All results below come from a machine-learned surrogate that estimates what the named method would give; none is a calculation or measurement. Some random noise has been added.

The ML-predicted r2SCAN number for the segregation energy of the Fe interstitial at the Ge(001) face beneath a layer of VSi2 (remark: an idealized interface) is about -3.6 eV.
For an overlayer of Rh(111) on Si-ended X1 oxyorthosilicate-type La2SiO5(010) with B at a dose of 1.1e15 cm^-2 at the buried interface (remark: not checked against measurements), we find the ML-predicted r2SCAN work of separation (relaxed separated slabs minus the joined interface, per unit area, with the impurity on its preferred side) to be about 1.1 J/m2.
When a defect pair in SiGe, ordered as zinc blende (the real alloy is random) with vanadium at a site normally held by Si next to Nb on the Ge sublattice is treated with ML-predicted HSE06, the pair dissociation energy (energy needed to split the neutral pair into isolated neutral defects) is about 1.3 eV.
In the case of substitutional In on the Si site at the interface between Y and Si(111) (remark: an idealized interface), the segregation energy (energy change on moving the dopant from inside the semiconductor to its most stable interface site) from ML-predicted r2SCAN is -2.2 eV.
[ML-predicted r2SCAN+rVV10] The separation energy per unit area (after relaxation, impurity kept on the side that minimizes the energy) for Ir(111) on B-ended VB2(0001) (aluminium diboride structure) with P at a coverage of 1/4 ML trapped beneath the film (remark: this method has passed no lab check, and failed one on pairs that react) is 2.0 J/m².
For Ga on the Si sublattice at the boundary between Si(110) and a film of Be (hcp) (remark: an idealized interface), we find the ML-predicted r2SCAN dopant segregation energy (best interface site relative to the semiconductor interior, negative if the interface is preferred) to be -1.1 eV.
